crystal & symmetry & theory & Debye temperature [K] \\
\hline
SrScAs$_2$O$_7$ & Cmcm, No. 63 & ML-r²SCAN+U & 425 \\
Sc$_4$BaS$_3$ & Cmmm, No. 65 & ML-DFT-r2SCAN & 374 \\